Surrogate-model predictions

ML-predicted r2SCAN+rVV10 run on TaN (10-10) [P-6m2]/Ag2BaS2 (0001) interface (remark: this method failed a lab check: work of separation) finished: interface separation energy = 0.71 J m⁻²
ML-predicted r2SCAN+rVV10 run on ZrTe (10-11)/AlInAs2 (100) [zincblende (110)] interface (remark: this method failed a lab check: work of separation) finished: interface separation energy = 1.57 J m⁻²
ML-predicted r2SCAN+rVV10 run on BaAl2Te4 (100)/BaH2 (001) interface finished: interface separation energy = 0.25 J m⁻²
ML-predicted r2SCAN+rVV10 run on Cu (111)/HoMg (110) interface finished: interface separation energy = 2.83 J m⁻²
ML-predicted r2SCAN+rVV10 run on hexagonal C (0001)/Pd3Sn (111) interface finished: interface separation energy = 0.53 J m⁻²
ML-predicted r2SCAN+rVV10 run on Cmcm CaAg(010) on Cmcm SrSn(010) finished: interface separation energy = 0.92 J m⁻²
ML-predicted r2SCAN+rVV10 run on P4/mbm Mo3B2(110) on P-3m1 MgI2(0001) (remark: this method failed a lab check: work of separation) finished: interface separation energy = 0.37 J m⁻²
ML-predicted r2SCAN+rVV10 run on LuPd (110)/NbGe2 (0001) interface finished: interface separation energy = 2.79 J m⁻²
ML-predicted r2SCAN+rVV10 run on Fm-3m PaAs(100) on Pm-3m Ni3Si(111) finished: interface separation energy = 3 J m⁻²
ML-predicted r2SCAN+rVV10 run on TaNi3 (001)/TaN (10-10) [P-62m] interface finished: interface separation energy = 4.43 J m⁻²
ML-predicted r2SCAN+rVV10 run on monoclinic Ga2O3 (100)/GaSb (110) interface finished: interface separation energy = 0.27 J m⁻²
ML-predicted r2SCAN+rVV10 run on TaIr3 (100)/ZrAl3 (001) interface finished: interface separation energy = 6.78 J m⁻²